Estimates for ideal, clean interfaces

compound & method & remark & work of separation per unit area [J m-2] \\
\hline
cubic Fe(100)/rhombohedral RbTbSe$_2$(10$\bar{1}$4) & estimated r2SCAN+rVV10 & this method failed a lab check: work of separation & 1.08 \\
hexagonal WC(10$\bar{1}$1)/orthorhombic RuB$_2$(110) & estimated r2SCAN+rVV10 & - & 4.9 \\
hcp Os(0001)/WC-type MoP(10$\bar{1}$0) & estimated r2SCAN+rVV10 & - & 3.96 \\
CsCl-type YbIn(110)/cubic Si(100) & estimated r2SCAN+rVV10 & this method failed a lab check: work of separation & 2.07 \\